Machine-learning estimates, not calculations

crystal, method, remark, work of separation [J/m²]
Cu (111) in contact with rutile-type SnO2 (100), surrogate r2SCAN+rVV10, this method failed a lab check: a work of adhesion's change between two substrates, 1.29